Predictions of a model fitted to DFT for known or invented materials (not simulated directly):

corundum-type In2O3(0001) covered by AgMg(110) by ML-r2SCAN+rVV10 with HSE06 band edges => electron barrier -0.6 eV
Sn(101)/1L-BiOBr contact by ML-r2SCAN+rVV10 with HSE06 band edges (remark: this method failed a lab check) => electron barrier -0.4 eV
Pm-3m LaB6(111)/P6_3mc BeO(10-10) by ML-r2SCAN+rVV10 with HSE06 band edges (remark: this method failed a lab check) => electron barrier 4.8 eV
crystalline Mo3Al on amorphous HfSiO4 by ML-r²SCAN (remark: a learned potential made the glass) => unrelaxed work of separation 1.5 J/m²
Co(0001)/1L-PdSe2 contact by ML-r2SCAN+rVV10 with HSE06 band edges (remark: this method failed a lab check) => electron barrier 1.0 eV
SrCaSi (Pnma), point defect Eu_Ca, at the allowed chemical potentials that minimize its formation energy by ML-r2SCAN with HSE06 band edges (remark: further charges may be stable) => formation energy with Fermi level in mid gap 0.1 eV
RbFe3Ta3 (100) (P2_1/m) by ML-r²SCAN => work function 2.1 eV
I4/mcm AgAuF4(110)/P6_3/mmc MoS2(0001) heterointerface by ML-r2SCAN+rVV10 with HSE06 band edges => valence offset (film less substrate) -1.2 eV